Machine-learning estimates, not calculations

According to estimated r²SCAN+rVV10, TaSi<sub>2</sub>(10-10) [P6<sub>4</sub>22] on top of YGe<sub>3</sub>(010) [Cmcm] has a work of separation of 2.98 J/m². At the estimated r²SCAN+rVV10 level, I4/mmm In(110) on I4/mcm Hf2Ge(211) shows a work of separation of 2.15 J/m². According to estimated r²SCAN+rVV10, PdTe(10-11) [P6<sub>3</sub>/mmc] on top of W<sub>2</sub>C(010) [Pbcn] has a work of separation of 2.84 J/m². According to estimated r²SCAN+rVV10, Nb<sub>2</sub>Se(100) [C2/m] on top of Cu<sub>3</sub>Al(100) [Pmmn] has a work of separation of 2.16 J/m². According to estimated r²SCAN+rVV10, CoAl(110) on top of Zr-ended SrZrO<sub>3</sub>(101) (orthorhombic perovskite type) (remark: this method failed a lab check: a work of adhesion's change between two substrates) has a work of separation of 1.68 J/m². According to estimated r²SCAN+rVV10, Ge(111) [Fd-3m] on top of SrO<sub>2</sub>(001) [I4/mmm] has a work of separation of 1.47 J/m². According to estimated r²SCAN+rVV10, P-1 Ca2V2O7(100) on P2/c InTaO4(010) has a work of separation of 1.13 J/m². At the estimated r²SCAN+rVV10 level, LaPd<sub>3</sub>(100) [Pm-3m] on top of RuSe<sub>2</sub>(100) [Pa-3] (remark: this method failed a lab check: work of separation) shows a work of separation of 2.06 J/m². At the estimated r²SCAN+rVV10 level, P6/mmm TiB2(0001) on P21/c La2Si2O7(001) (remark: this method failed a lab check: work of separation) shows a work of separation of 1.85 J/m². At the estimated r²SCAN+rVV10 level, I4/mcm Fe2B(001) on I4/m Ba2CaWO6(110) (remark: this method failed a lab check: work of separation) shows a work of separation of 1.4 J/m². At the estimated r²SCAN+rVV10 level, FePt(100) [P4/mmm] on top of ThN(100) [Fm-3m] shows a work of separation of 3.59 J/m². At the estimated r²SCAN+rVV10 level, Pnnm CrB4(100) on F-43m TiNiSn(110) (remark: this method failed a lab check: work of separation) shows a work of separation of 4.16 J/m². At the estimated r²SCAN+rVV10 level, ZrSi<sub>2</sub>(010) [Cmcm] on top of Ni<sub>2</sub>B(211) [I4/mcm] shows a work of separation of 4.03 J/m². According to estimated r²SCAN+rVV10, PtCoO<sub>2</sub>(0001) [R-3m] on top of K<sub>2</sub>S<sub>3</sub>(100) [Cmc2<sub>1</sub>] (remark: this method failed a lab check: work of separation) has a work of separation of 2.24 J/m². At the estimated r²SCAN+rVV10 level, P-6m2 ZrTe(10-10) on I-4 Zr3Te(110) shows a work of separation of 2.31 J/m². At the estimated r²SCAN+rVV10 level, Ru<sub>7</sub>B<sub>3</sub>(10-10) [P6<sub>3</sub>mc] on top of HoTl(100) [Pm-3m] shows a work of separation of 4.44 J/m². At the estimated r²SCAN+rVV10 level, Nb<sub>3</sub>Ge(100) [Pm-3n] on top of TiAl<sub>3</sub>(001) [I4/mmm] shows a work of separation of 3.41 J/m². At the estimated r²SCAN+rVV10 level, HfO<sub>2</sub>(100) [P4<sub>2</sub>/nmc] on top of CaPtF<sub>6</sub>(01-12) [R-3] shows a work of separation of 0.77 J/m². According to estimated r²SCAN+rVV10, Ta<sub>2</sub>C(01-11) [P-3m1] on top of RuSb<sub>2</sub>(110) [Pnnm] (remark: this method failed a lab check: work of separation) has a work of separation of 2.07 J/m². According to estimated r²SCAN+rVV10, Sr(001) on top of Al-ended AlB<sub>2</sub>(0001) (aluminium diboride type) (remark: this method has passed no lab check, and failed one on pairs that react) has a work of separation of 1.41 J/m². At the estimated r²SCAN+rVV10 level, TiRe(100) [Pm-3m] on top of K<sub>2</sub>UO<sub>4</sub>(001) [I4/mmm] (remark: this method failed a lab check: work of separation) shows a work of separation of 1.16 J/m². At the estimated r²SCAN+rVV10 level, Li(110) [Im-3m] on top of Pd<sub>16</sub>S<sub>7</sub>(110) [I-43m] shows a work of separation of 2.72 J/m². At the estimated r²SCAN+rVV10 level, BaCu<sub>2</sub>S<sub>2</sub>(100) [Pnma] on top of Au<sub>2</sub>O<sub>3</sub>(010) [Fdd2] shows a work of separation of 2.61 J/m². At the estimated r²SCAN+rVV10 level, SiO<sub>2</sub>(100) [P4<sub>1</sub>2<sub>1</sub>2] on top of Pr<sub>2</sub>O<sub>2</sub>Te(101) [I4/mmm] shows a work of separation of 2.02 J/m².